Compound  Symmetry  System  Theory  Remark  Result
calcium bismuth titanium oxide (CaBi2TiO6)  #146  300 K  ML-r2SCAN  -  phonon thermal conductivity of the isotopically pure crystal 1.75 W m⁻¹ K⁻¹
Hf4YbN2  Cmcm  (012) surface  ML-r2SCAN  -  surface energy σ 1.88 J/m²
Rb7Li3V2Cd3Te6Se6  P1  -  ML-r2SCAN+rVV10  without LO-TO splitting  highest-frequency Γ mode without LO–TO splitting 380 cm^-1
Sc3(SeO6)(BO3)  P63  Sc on Se's site, in the growth that favours it most  ML-r2SCAN with HSE06 band edges  further charges may be stable  formation energy with the Fermi level at midgap 2.45 eV
intermetallic YZr2Ni9  #123  -  ML-r2SCAN  -  intraband plasma frequency 3.05 eV
GeMn3  #166  -  ML-r2SCAN  -  intraband plasma frequency 2.59 eV
a-Nb2O5–SnO2–ZnO–ZrO2 (31.6 mol% Nb2O5, 53.9 mol% SnO2, 7.9 mol% ZnO, 6.6 mol% ZrO2)  -  -  ML-r2SCAN  a learned potential made the glass  DC dielectric constant 18.1
zinc blende CuO (110)  -  -  ML-r2SCAN  -  vacuum work function 5.55 eV
Cd(0001) on YVO4(100) (zircon structure)  -  -  ML-r2SCAN+rVV10  this method failed a lab check  interfacial cleavage energy 0.47 J/m²
Sr3Al2As4  C2/c  As migration by the vacancy mechanism, charge: -3, path: the easiest  ML-HSE06 on a learned potential's paths  -  migration barrier 0.93 eV
a-Al14Ge18Te33Se35 (at.%)  -  -  ML-HSE06  a learned potential made the glass  estimated energy gap excluding band tails 1.69 eV
ordered BiOI0.5Cl0.5  #5  -  ML-DD-r2SCANH with spin-orbit coupling  -  estimated VBM–CBM gap 2.75 eV
tetragonal TiGa3 (001) on cubic InP (100)  -  -  ML-r2SCAN+rVV10 with HSE06 band edges  this method failed a lab check  φBn 0.64 eV
magnesium zinc phosphide (Mg2ZnP2)  #156  Y dopant on a Zn site (Y(Zn))  ML-r2SCAN with HSE06 band edges  further charges may be stable  ε(0/+1) − Ev 1.61 eV
intermetallic Sc2FeCo3  #194  -  ML-r2SCAN  -  intraband plasma frequency 3.28 eV
amorphous Co90K10 oxide  -  -  ML-r2SCAN+rVV10  a learned potential made the glass  modulus of elasticity 87 GPa
In0.875Ga0.125As/In0.125Al0.875As on GaAs(001)  -  -  ML-HSE06 + SOC  this method failed a lab check  VBO (first layer relative to the second layer) 0.71 eV
C3H9BF3P  #11  -  ML-r2SCAN+rVV10  -  formation energy from the elements -0.85 eV/atom
ordered Zn0.5Cd0.5S  #33  -  ML-HSE06  -  high-frequency dielectric constant 5.13
In0.25Ga0.75Sb/In0.625Ga0.375P grown on InAs(001)  -  -  ML-HSE06 + SOC  this method failed a lab check  VBO (first layer relative to the second layer) 0.80 eV
aluminum iron palladium selenide (Al2Fe3PdSe8)  #166  -  ML-HSE06  -  estimated VBM–CBM gap 0.00 eV
silver platinum gold oxide (AgPtAuO4)  #10  -  ML-r2SCAN  -  formation energy from the elements -0.34 eV/atom
Rh15Tl6N20O10  #115  -  ML-HSE06  -  estimated VBM–CBM gap 0.00 eV
InAs/GaAs0.5625Sb0.4375 grown on GaSb(001)  -  -  ML-HSE06 + SOC  this method failed a lab check  CBO (second layer relative to the first layer) 0.39 eV